crystal	space group	system	functional	result
MgCr2S4 (magnesium chromium sulfide)	P-3m1, trigonal	-	ML-HSE06 hybrid DFT	electronic contribution to the dielectric constant 7.32
Ga2TeSi	P63/m, hexagonal	-	ML-r2SCAN+rVV10	shear modulus G 30.0 GPa
Ga2Ge2AsTe	R-3m, rhombohedral	-	ML-r2SCAN+rVV10	formation enthalpy -0.24 eV atom⁻¹
GeP	C2/m	(001) surface	ML-r2SCAN meta-GGA	ionization energy 5.51 eV
Cu2HgGeS4	I-42m, tetragonal	-	ML-r2SCAN meta-GGA	average linear thermal expansivity at T = 300 K 10.4 ppm/K
As16Ni31Ir	Fmm2	-	ML-DFT (PBEsol)	shear modulus G 52 GPa
La12SiBAsO21	P21, monoclinic	-	ML-r2SCAN meta-GGA	predicted bandgap energy 1.99 eV
La3Cr7Cu14O46 (lanthanum chromium copper oxide)	P42/mnm, tetragonal	-	ML-r2SCAN+U	shear modulus G 72 GPa